{"compound": "Y₂AlSi₂Ru₃", "space_group": "P4mm", "method": "ML-r2SCAN", "absorption cross section per unit volume of a small sphere in water from 700 to 1350 nm [μm²/μm³]": 6.81}